ML estimates for possibly hypothetical materials

Task: estimate the ML-r2SCAN+rVV10 result for the CuAl2-structured Mo$_2$B(101)–TiAl(101) interface (remark: this method failed a lab check).
Answer: reversible work per unit area to separate the interface into two free surfaces 4.42 J/m^2

Q: What does ML-HSE06 with spin–orbit coupling give for In0.375Ga0.625As/InP on Si(001) (remark: this method failed a lab check)?
A: The E$_v$(first layer) - E$_v$(second layer) is 0.44 eV.

Task: estimate the ML-r2SCAN+rVV10 result for P63/mmc WS2(0001) on I-43d Sc4C3(110) (remark: this method failed a lab check).
Answer: work per unit area to separate the interface into two free surfaces 1.00 J/m^2

Q: What does ML-r2SCAN+rVV10 give for amorphous Ge9S45Te46 (remark: a learned potential made the glass)?
A: The Young's modulus of elasticity is 16.9 GPa.

Q: What does ML-r²SCAN give for rhombohedral BiInTe$_2$ (space group R3m)?
A: The modulus of rigidity is 12.8 GPa.

Q: What does an ML model of the study of a defect (r2SCAN+rVV10, against HSE06's band edges) give for a Ge-for-Sb substitution in rhombohedral ScSb$_3$Te$_6$ (space group R$\bar{3}$m) (remark: further charges may be stable)?
A: The ΔE$_f$ of the defect at midgap under optimal growth conditions for its formation is -0.05 eV.

Task: estimate the ML-r²SCAN result for rhombohedral CaIr$_3$ (space group R3m).
Answer: free-carrier plasma frequency 3.38 eV

Task: estimate the ML-r2SCAN+rVV10 with HSE06 band edges result for tetragonal InGaAs$_2$(100) [zincblende (110)] contacted by hexagonal Zn(0001) (remark: this method failed a lab check).
Answer: φ$_{Bn}$ 0.07 eV

Task: estimate the ML-r2SCAN+rVV10 with HSE06 band edges result for orthorhombic Si$_2$N$_2$O(010) on top of λ-NdBO$_3$(011) (remark: 4f levels left out).
Answer: E$_v$(film) - E$_v$(substrate) 1.28 eV

Q: What does ML-r²SCAN give for cubic ThPt$_7$O$_{16}$ (space group Fm$\bar{3}$m)?
A: The estimated electronic band gap is 1.31 eV.

Q: What does ML-r2SCAN with hybrid band edges give for a film of amorphous Al$_{0.7}$Hf$_{0.3}$O$_{1.56}$N$_{0.39}$ on GaN (remark: a learned potential made the glass; this method failed a lab check)?
A: The conduction band discontinuity (insulator relative to the semiconductor) is 2.00 eV.

Task: estimate the ML-RPBE result for a (10$\bar{1}$1) slab of trigonal Ca$_3$TaIn$_2$N$_2$ (space group P3m1).
Answer: RPBE ΔE$_{ads}$(*N) -0.53 eV